Ag(O2)F4 (P-1)
functional: ML-r2SCAN+rVV10
mean electron mass: 3.6 electron masses

Ta3Ni9Al4 (Pm-3m), (111) surface
functional: an ML model of the study of adsorption in HSE06+D4 (starting from r2SCAN's structures)
adsorption energy of H by HSE06+D4: -0.94 eV

monoclinic GaNa2Rb2KS4 (P21/c)
functional: ML-r2SCAN+rVV10
shear modulus: 11.5 GPa

tetragonal TmOBr (P4/nmm), (100)-oriented surface, from the bulk band edges
functional: ML-HSE06
remark: 4f levels left out
ionization potential: 6.66 eV

tetragonal BeCd3S4 (I-42m), sulfur-on-cadmium antisite defect
functional: ML-r2SCAN with HSE06 band edges
remark: further charges may be stable
transition level above valence band (0/-1): 1.81 eV

YTaO4(010) (M′-fergusonite structure) with an Au(111) overlayer
functional: ML-r2SCAN+rVV10 with HSE06 band edges
electron barrier: 1.93 eV

Ga(010) on NbO(110) (niobium monoxide structure)
functional: ML-r2SCAN+rVV10
remark: this method failed a lab check
work of separation: 2.47 J/m²

tetragonal RhCuMnS6 (P42nm)
functional: ML-HSE06
predicted band gap: 0.00 eV

interface of InAs with GaAsSb (Sb fraction 0.75) on InAs0.5625P0.4375(001)
functional: ML-HSE06 + SOC
remark: this method failed a lab check
hole barrier from the first layer into the second: -0.45 eV

Ba2MnMoO6 (Fm-3m), (111) surface
functional: ML-RPBE
adsorption energy of H by RPBE: 0.03 eV

amorphous Si–Sr–O–N (26.5 at.% Si, 13 at.% Sr, 49.6 at.% O and 10.9 at.% N)
functional: ML-r2SCAN
remark: a learned potential made the glass
predicted gap with tail states: 3.52 eV

Si2N2O(110) (sinoite structure) with an Al(111) overlayer
functional: ML-r2SCAN+rVV10 with HSE06 band edges
electron barrier: 3.76 eV

monoclinic Mg3P2O8(011) grown on matlockite-type CaHBr(001)
functional: ML-r2SCAN+rVV10
remark: this method failed a lab check
work of separation: 0.21 J/m²

cubic scandium monosulphide (ScS) (Fm-3m), neutral sulfur vacancy defect, S-rich
functional: ML-r2SCAN
defect formation energy: 4.31 eV

rhombohedral Al4Y3LaO12 (R-3m), pair of Y_Al and Al_Y antisite defects, charge: 0
functional: ML-r2SCAN
energy to exchange two nearby atoms: 3.90 eV

monoclinic CaSrCs2As2 (C2)
functional: ML-r2SCAN+rVV10
mean electron mass: 0.29 electron masses

cubic trilithium vanadate (Li3VO4) (P-43n), neutral oxygen vacancy defect, O-rich
functional: ML-r2SCAN
defect formation energy: 5.77 eV

monoclinic NbAg5O5 (C2/m), (010)-oriented surface, from the bulk band edges
functional: ML-HSE06
ionization potential: 5.98 eV

amorphous Ge–La–Si–O–N (17.8 at.% Ge, 14.1 at.% La, 8.5 at.% Si, 31.6 at.% O and 28 at.% N)
functional: ML-r2SCAN with HSE06's shift
remark: a learned potential made the glass; this method failed a lab check
predicted Tauc gap: 3.73 eV

monoclinic InLuF4 (C2/c), fluorine vacancy defect
functional: ML-r2SCAN with HSE06 band edges
remark: further charges may be stable
transition level above valence band (0/-1): 2.55 eV

amorphous SnPTe (atomic ratio Sn:P:Te = 10:33:57)
functional: ML-r2SCAN
remark: a learned potential made the glass
static dielectric constant: 33.0

monoclinic ordered Hf0.5Ti0.5O2 (P2/c), niobium incorporated on the titanium sublattice
functional: ML-r2SCAN with HSE06 band edges
remark: further charges may be stable
transition level above valence band (+1/0): 3.85 eV

monoclinic Zn2As2Se7 (C2/c)
functional: ML-r2SCAN
electronic permittivity by r2SCAN: 7.55

amorphous Fe67Ge33 oxide
functional: ML-r2SCAN
remark: a learned potential made the glass
static dielectric constant: 11.5